Surrogate-model predictions

alpha-aluminum(III) oxide in R-3c, Na<sub>Al</sub>–N<sub>i</sub> by ML-estimated HSE06 (remark: shallow levels aren't counted) → transition level above valence band (+2/+1) 0.57 eV
diamond cubic elemental silicon in Fd-3m, complex of silver on a lattice site and a vanadium interstitial defect by ML-HSE06 → binding energy (positive if they attract) (Fermi level at the valence band's top) 0.9 eV